Neural-network predictions for known or invented materials

[ML-DFT-r2SCAN] Ba6Ge3MoO13 (P-1): specific heat c_v at 298 K = 0.351 kJ/(kg K)
[ML-DFT-r2SCAN] Pr4NSe3Cl3 (P6_3mc): specific heat c_v at 298 K = 0.278 kJ/(kg K)
[ML-r2SCAN+U] LiY3Ni2Te3O13 (I4/m): specific heat c_v at 298 K = 0.441 kJ/(kg K)
[ML-DFT-r2SCAN] elemental chromium (Cr) (Im-3m): specific heat c_v at 298 K = 0.438 kJ/(kg K)